Machine-learning estimates, not calculations

Within ML-predicted HSE06, the Ag_In-B_In pair in zinc-blende InP is found to have a neutral binding energy of 0.17 eV.
Within surrogate HSE06 hybrid DFT, vanadium (V, which isn't a vacancy) on Si's site next to interstitial C in 3C-SiC (space group F-43m) is found to have a binding energy (positive if they attract) (vanadium_Si(+1) + C_i(+2) → vanadium_Si–C_i(+3)) of 0.68 eV.
Within ML-estimated HSE06, an extra, interstitial fluorine atom beside lanthanum in place of one hafnium atom in HfO2 (space group Pca21) is found to have an association energy for La_Hf(0) + F_i(0) → La_Hf–F_i(0) of 1.44 eV.
Within estimated HSE06, the Sc_Mo substitutional defect and an extra Cl atom between lattice sites on neighbouring sites in bulk 2H-MoS2 is found to have a complex binding energy with E_F at mid-gap of 1.51 eV.